# Predictions of a model fitted to DFT for materials that may not exist

compound  symmetry  method  refractive index (RI)
ScAl3InGaO9  P-1  ML-HSE06 hybrid DFT  1.85
CeB2O4Br  Pcca, no. 54  ML-HSE06 hybrid DFT  1.80
PbBi2S4  Pnma  ML-r²SCAN and r²SCAN+rVV10  3.57
Y2SrBaS5  Pbam, no. 55  ML-HSE06 hybrid DFT  2.26